compound & symmetry & theory & hole eff. mass [mₑ] \\
\hline
orthorhombic CoVS$_{3}$ & #40 & ML-r²SCAN+rVV10 & 2.6 \\
orthorhombic Rb$_{2}$PdTe$_{2}$ & #71 & ML-DFT (r2SCAN) & 0.9 \\
cubic MgTaIrZn & #216 & ML-DFT (r2SCAN) & 0.6 \\
triclinic In$_{3}$AsS$_{6}$ & #1 & ML-r²SCAN+rVV10 & 1.3 \\
rhombohedral BaReF$_{6}$ & #148 & ML-DFT (r2SCAN) & 26 \\
monoclinic K$_{2}$Rb$_{2}$V$_{2}$O$_{7}$ & #12 & ML-DFT (r2SCAN) & 8 \\
trigonal HgInGdSe$_{4}$ & #156 & ML-r²SCAN+rVV10 & 0.8 \\
monoclinic K$_{2}$SbBr$_{5}$ & #5 & ML-r²SCAN+rVV10 & 1.2 \\
Mg8VO9 & P-31m & ML-DFT (r2SCAN) & 18 \\
Zr6BCl14 & Cmce & ML-r²SCAN+rVV10 & 4 \\
K3Ca3US8 & P4/m & ML-r²SCAN+rVV10 & 3 \\
Cs2Y2ZrTaCu3S10 & P21/c & ML-r²SCAN+rVV10 & 1.4 \\
Zn8H7ClRu & P1 & ML-r²SCAN+rVV10 & 1.3 \\
NaGaO2 & P21212 & ML-DFT (r2SCAN) & 4 \\
rhombohedral Li$_{12}$BiNb$_{3}$O$_{16}$ & #160 & ML-DFT (r2SCAN) & 4 \\
Cr7Co7B14WO44 & P4/n & ML-r²SCAN+U & 10 \\
triclinic C$_{14}$H$_{17}$Ge$_{3}$ & #2 & ML-r²SCAN+rVV10 & 5 \\
CaIn2F8 & C2/c & ML-DFT (r2SCAN) & 10 \\
monoclinic TlNbCl$_{6}$ & #15 & ML-r²SCAN+rVV10 & 2.7 \\
rhombohedral AlRe$_{3}$O$_{12}$ & #161 & ML-DFT (r2SCAN) & 11 \\
tetragonal CaAcCrO$_{4}$ & #107 & ML-r²SCAN+U & 4 \\
C12H8O10P2Mn2 & C2/c & ML-r²SCAN+rVV10 & 26 \\
tetragonal LiMg$_{5}$NiScO$_{8}$ & #123 & ML-r²SCAN+U & 2.1 \\
SmAlF6 & Fm-3m & ML-DFT (r2SCAN) & 6 \\